Surrogate-model predictions

Compound	Method	Remark	Work of separation W_sep [J m-2]
P63/mmc YSF(10-10) on I-42d ZnGeAs2(110)	ML-predicted r2SCAN+rVV10	-	0.68
P4mm BaTiO3(110) on P-4m2 AlInAs2(112) [zincblende (110)]	ML-predicted r2SCAN+rVV10	-	1.37
Tl(0001)/AlN(112̄0) interface	ML-predicted r2SCAN+rVV10	this method failed its lab check	0.68
Al₃Sc(111)/C-ended Ti₃AlC(001) interface	ML-predicted r2SCAN+rVV10	this method has passed no lab check, and failed one on pairs that react	2.69
Pd(111)/brookite-type TiO₂(110) interface	ML-predicted r2SCAN+rVV10	this method failed a lab check: a work of adhesion's change between two substrates	1.02
eulytine-type Bi₄Ge₃O₁₂(110) on bixbyite Lu₂O₃(110)	ML-predicted r2SCAN+rVV10	-	2.06
cubic HfW₂(110) on cubic TmAu(100)	ML-predicted r2SCAN+rVV10	-	3.91
Cmcm YGe3(010) on Fm-3m NiSi2(111)	ML-predicted r2SCAN+rVV10	-	2.4
CuAu(101) on SnO2(110) (rutile structure)	ML-predicted r2SCAN+rVV10	this method failed a lab check: a work of adhesion's change between two substrates	1.42
A15 W(110) on rhombohedral AlF₃(101̄4)	ML-predicted r2SCAN+rVV10	this method failed a lab check: work of separation	1.11
cubic YZn(100) on Pu2C3-type Y₂C₃(100)	ML-predicted r2SCAN+rVV10	-	2.4
K(110)/PbO(001) interface	ML-predicted r2SCAN+rVV10	this method failed a lab check: a work of adhesion's change between two substrates	0.32
P-421m BaS3(100) on C2/m As2Te3(100)	ML-predicted r2SCAN+rVV10	-	0.27
CuAu-I-type MnPt(101) on tetragonal HfH₂(112)	ML-predicted r2SCAN+rVV10	-	2.86
hexagonal Ti₂InN(101̄0) on orthorhombic CaSO₄(100)	ML-predicted r2SCAN+rVV10	this method failed a lab check: work of separation	0.39
I23 Bi12SiO20(100) on P4/mmm K2PtCl4(001)	ML-predicted r2SCAN+rVV10	-	0.6
A15 W(111) on trigonal Ge₂Sb₂Te₅(0001)	ML-predicted r2SCAN+rVV10	this method failed a lab check: work of separation	3.13
hexagonal KSnAs(101̄0) on tetragonal LaOBr(001)	ML-predicted r2SCAN+rVV10	-	0.33
hexagonal ScB₂(101̄1) on tetragonal Hf₂Si(001)	ML-predicted r2SCAN+rVV10	-	4.17
tetragonal YSi₂(103) on face-centered cubic Al(110)	ML-predicted r2SCAN+rVV10	-	1.45
P63/mmc Hf2S(0001) on P-4m2 AlInP2(112) [zincblende (110)]	ML-predicted r2SCAN+rVV10	this method failed a lab check: work of separation	2.79
C11b TaNi₂(001) on tetragonal ZnF₂(100)	ML-predicted r2SCAN+rVV10	this method failed a lab check: work of separation	1.09
half-Heusler NdPdBi(100) on cubic NaBr(100)	ML-predicted r2SCAN+rVV10	-	0.38
rhombohedral NaInSe₂(101̄1) on InSe(0001) (P6₃/mmc)	ML-predicted r2SCAN+rVV10	-	0.22
P-3m1 SiTe2(0001) on I4/mmm WSi2(110)	ML-predicted r2SCAN+rVV10	-	1.52
MAX-phase Ti₂GaN(0001) on cubic BaF₂(111)	ML-predicted r2SCAN+rVV10	this method failed a lab check: work of separation	1.03
Co2Si-type Ni₂Ge(101) on hexagonal BN(0001)	ML-predicted r2SCAN+rVV10	this method failed a lab check: work of separation	0.36
cubic LaB₆(111) on cubic LaPd₃(111)	ML-predicted r2SCAN+rVV10	-	2.81
cubic GaP(110) on palmierite-type Ba₃P₂O₈(0001)	ML-predicted r2SCAN+rVV10	-	0.33
tetragonal SrNb₄O₆(001) on NaCl-type PaAs(100)	ML-predicted r2SCAN+rVV10	-	2.15
Co2Si-type Ni₂Ge(100) on FeB-type ZrGe(110)	ML-predicted r2SCAN+rVV10	-	2.53
rhombohedral B₆P(101̄1) on rhombohedral perovskite CsGeI₃(112̄0)	ML-predicted r2SCAN+rVV10	-	1.44